Rough figures, taken from calculations and perturbed at random

Within approximate HSE06, P on C's site next to Ti on Si's site in 4H-SiC (remark: at or just beyond a band edge in HSE06) is found to have a E(0/-1) − E_VBM of 3.17 eV.
Interstitial F next to Ga occupying one In site in bixbyite In2O3 was studied in approximate HSE06 (remark: Ga_In–F_i can rearrange into a lower defect; F_i can rearrange into a lower defect), where its charge-neutral pair binding energy equals -0.09 eV.
Within approximate HSE06, an extra, interstitial O atom next to an O atom at an interstitial site in baddeleyite-type HfO2 (remark: O_i–O_i(-4) may not be converged) is found to have a thermodynamic charge transition level (-2/-4) from the valence band of 2.66 eV.
A complex of an empty O lattice site and C on the O sublattice at nearest-neighbour separation in β-Ga2O3 was studied in approximate HSE06, where its association energy for C_O(0) + v_O(+2) → C_O–v_O(+2) equals 0.58 eV.
Within approximate HSE06, a complex of a Cd_Ga substitution and interstitial F in wurtzite GaN (remark: Cd_Ga–F_i(+1) can rearrange into a lower defect; Cd_Ga–F_i can rearrange into a lower defect; F_i can rearrange into a lower defect) is found to have a binding energy (positive if they attract) (Cd_Ga(0) + F_i(+1) → Cd_Ga–F_i(+1)) of -0.05 eV.
Interstitial Ni diffusion in MgO (Fm-3m) (rock-salt, charge +2, unpaired electrons: 2) was studied in approximate HSE06, where its hopping barrier for long-range diffusion (in all three dimensions) equals 0.12 eV.
Be migration by the vacancy mechanism in ZnS (F-43m) (zinc-blende, on Zn's site, paired with a vacancy of Zn, charge -2) was studied in approximate r2SCAN, where its migration barrier (in all three dimensions) equals 1.59 eV.
A nearest-neighbor pair of interstitial Si and a Bi atom occupying a Si site in diamond cubic Si (Fd-3m) was studied in approximate HSE06, where its pair binding energy (Bi_Si(+1) + Si_i(+2) → Bi_Si–Si_i(+3)) equals -0.75 eV.
Within approximate r2SCAN, Zn(i)(0) in ZrO2 (tetragonal) (remark: The r2SCAN search in the smaller supercell gave a path whose top lies 0.3 eV above this path's highest saddle in that same cell; With this defect the whole of the smaller supercell can distort from the tetragonal structure, and fall in r2SCAN by 1.5 eV; The lowest form's or the saddle's largest moves, in the smaller cell and then in HSE06, add up to over 0.8 Å, so HSE06's value is less sure) is found to have a hopping barrier for long-range diffusion (within the (0 0 1) plane) of 1.43 eV.
A complex of substitutional Hf on the Al site and the N_O substitutional defect at nearest-neighbour separation in θ-Al2O3 was studied in approximate HSE06, where its binding energy evaluated at mid-gap equals 1.07 eV.
Within approximate r2SCAN, the -3 state of Ga(Sc) diffusing via V(Sc) in Sc2O3 (Ia-3) (bixbyite) is found to have a rate-limiting migration barrier (in all three dimensions) of 2.37 eV.
Within approximate HSE06, a single N atom replacing As and Si occupying one Ga site side by side in zinc-blende GaAs is found to have a binding energy evaluated at the valence band's top of 0.06 eV.
Within approximate HSE06, a single Si vacancy as a nearest neighbour of P on the Si sublattice in zircon, ZrSiO4 (remark: P_Si–v_Si can rearrange into a lower defect; v_Si(0) can rearrange into a lower defect; the host may rearrange around v_Si(0); v_Si can rearrange into a lower defect) is found to have a binding energy of the neutral pair of 4.08 eV.
Within approximate HSE06, the Ge_Al-S_N complex in wurtzite AlN is found to have a binding energy (attraction positive) for Ge_Al(-1) + S_N(+1) → Ge_Al–S_N(0) of 1.39 eV.
Aluminum substituting for silicon paired with fluorine substituting for oxygen in quartz (SiO2) (P3221) was studied in approximate HSE06, where its complex binding energy for total charge -2 equals -0.37 eV.
Within approximate HSE06, the Zr interstitial in charge state +4 in La2O3 (P-3m1) (hexagonal) is found to have a long-range migration barrier (within the (0 0 1) plane) of 1.25 eV.
An In_Sn substitution beside a fluorine atom occupying an oxygen site in rutile SnO2 was studied in approximate HSE06, where its equilibrium binding energy at mid-gap equals 0.79 eV.
Within approximate r2SCAN, the C interstitial in the 0 charge state in MoS2 (bulk 2H) is found to have a diffusion barrier (within the (0 0 1) plane) of 1.92 eV.
Within approximate HSE06, the nearest-neighbour pair of the F_O substitutional defect and one W atom in place of a host Hf atom in Hf0.5Zr0.5O2 in hafnia's polar orthorhombic form, with Hf and Zr in alternate (001) planes (remark: some electrons of F_O–W_Hf(-2) may be the host's own; some electrons of F_O–W_Hf(-5) may be the host's own; F_O–W_Hf(-5) may not be converged) is found to have a -2/-5 charge-state transition energy above the VBM of 5.12 eV.
The nearest-neighbour configuration of the N_O substitutional defect and N occupying one O site in rutile GeO2 was studied in approximate HSE06, where its binding energy (positive if they attract) (N_O(-1) + N_O(-1) → N_O–N_O(-2)) equals -0.39 eV.
Within approximate HSE06, the V_O defect and Nb occupying one Ti site on neighbouring sites in rutile TiO2 (remark: sensitive to the host's soft mode; Nb_Ti–v_O(+3) may not be converged) is found to have a location of ε(+3/0) above the valence band edge of 3.1 eV.
Within approximate r2SCAN, Ge_int in the 0 charge state in HfSiO4 (zircon-type) (remark: The lowest form's or the saddle's largest moves, in the smaller cell and then in HSE06, add up to over 0.8 Å, so HSE06's value is less sure) is found to have a migration energy (along [0 0 1]) of 0.67 eV.
Ru interstitial with charge +1 in zinc-blende InP (unpaired electrons: 3) was studied in approximate r2SCAN (remark: The search reached its limit of time before it had tried every likely hop, so a lower path is likelier than usual), where its hopping barrier for long-range diffusion (in all three dimensions) equals 0.86 eV.
Within approximate r2SCAN, Ru-site Ti with an adjacent Ru vacancy in Ru (hcp) is found to have an energy barrier for diffusion (excluding formation) (in all three dimensions) of 2.1 eV.
Within approximate HSE06, a vacancy of O next to interstitial H in orthorhombic Si2N2O (remark: the atom fills the vacancy) is found to have a E(+1/-1) − E_VBM of 3.78 eV.
Within approximate HSE06, a H atom at an interstitial site beside Al at a Zn site in InGaZnO4 (P2/m) (an ordered alloy) (remark: at or just beyond a band edge in HSE06) is found to have a +2/0 thermodynamic level (from VBM) of 2.58 eV.
The 0 state of interstitially diffusing Cu in diamond (unpaired electrons: 1) was studied in approximate r2SCAN, where its activation energy for migration (in all three dimensions) equals 0.21 eV.
P migration by the interstitial mechanism in Y2O3 (Ia-3) (bixbyite, charge -1) was studied in approximate r2SCAN, where its long-range migration barrier (in all three dimensions) equals 1.61 eV.